Machine-learning estimates, not calculations

[surrogate r²SCAN+rVV10] orthorhombic Pb₂OClF(010) on a hexagonal Al₅C₃N(0001) substrate: work of separation = 0.32 J/m²
[surrogate r²SCAN+rVV10] tetragonal Pd₄Se(001) on an orthorhombic LaRh(010) substrate: work of separation = 3.11 J/m²
[surrogate r²SCAN+rVV10] cubic InAs(110) on an orthorhombic FeSe₂(010) substrate: work of separation = 0.63 J/m²
[surrogate r²SCAN+rVV10] orthorhombic OsP₂(001) on a tetragonal PtS(110) substrate: work of separation = 2.67 J/m²
[surrogate r²SCAN+rVV10] Pm-3m YbPd(110) on Fm-3m CdO(100) (remark: this method failed a lab check: work of separation): work of separation = 1.96 J/m²
[surrogate r²SCAN+rVV10] cubic Si(100) on a cubic SiGe(110) substrate: work of separation = 2.69 J/m²
[surrogate r²SCAN+rVV10] cubic HgPo(100) on an orthorhombic BaH₂(011) substrate (remark: this method failed a lab check: work of separation): work of separation = 0.73 J/m²
[surrogate r²SCAN+rVV10] I4/mcm W5Si3(100) on Im-3m Nb(110): work of separation = 3.55 J/m²
[surrogate r²SCAN+rVV10] cubic LaPd₃(100) on a tetragonal TaP(001) substrate: work of separation = 4.38 J/m²
[surrogate r²SCAN+rVV10] P63/mmc NiAs(10-10) on R-3m RbLuSe2(10-14) (remark: this method failed a lab check: work of separation): work of separation = 0.51 J/m²
[surrogate r²SCAN+rVV10] TiSi₂(111) [Fddd] on an orthorhombic BaZnF₄(110) substrate (remark: this method failed a lab check: work of separation): work of separation = 0.73 J/m²
[surrogate r²SCAN+rVV10] Li(110)/NiGe(011) (remark: this method has passed no lab check, and failed one on pairs that react): work of separation = 2.28 J/m²
[surrogate r²SCAN+rVV10] F-43m InAs(110) on P2/c ScTaO4(110): work of separation = 0.47 J/m²
[surrogate r²SCAN+rVV10] Pm-3m YbHg(100) on P-31m Ta2N(11-2-1): work of separation = 2.31 J/m²
[surrogate r²SCAN+rVV10] orthorhombic Pd₃B(001) on a cubic Li(110) substrate: work of separation = 2.43 J/m²
[surrogate r²SCAN+rVV10] NiAl(110)/NiSi(011) (remark: this method has passed no lab check, and failed one on pairs that react): work of separation = 2.96 J/m²